A fitted model's guesses for possibly hypothetical materials (not calculations)

- Sr5P2O2 (Ima2): ML-r2SCAN+rVV10 maximum longitudinal phonon frequency at the Gamma point 447 cm-1
- CsKLiSb3O9 (R-3): ML-r2SCAN meta-GGA vibrational zero-point energy 66.1 meV per atom